Machine-learning estimates, not calculations

Crystal  System  Method  E_B (neutral) [eV]
wurtzite GaN  substitutional Be on the Ga site and an interstitial N atom on neighbouring sites  estimated HSE06  3.18